These calculated values have been blurred a little, so none is exact.

The approximate r²SCAN data give the partition energy (inside In0.5Al0.5As less inside InP) for Sc_Al or Sc_In at the In0.5Al0.5As/InP(001) interface (1.43×10¹⁴/cm²) as about 0.25 eV.
Result for sodium in gold at 400 K, approximate r²SCAN level, free energy of segregation to grain boundaries: -0.2 eV.
Note on Na_{i} migration in β-gallium oxide (q = +1): migration barrier (along [0 1 0]) with approximate r²SCAN is about 0.48 eV.
What does approximate r2SCAN+rVV10 give for the work of separation of a L21 Co2FeAl(110)/cubic YB6(110) stack? about 3.2 J/m².
With approximate r²SCAN, the upper bound on the migration barrier (in all three dimensions) for tantalum-vacancy-assisted migration of tantalum-site indium in WC-type tantalum nitride is 4.42 eV.
The approximate r2SCAN+rVV10 with HSE06 band edges number for the electron barrier from the lower sheet into the upper of a ZrSe2/GaSe heterobilayer is about -1.46 eV.
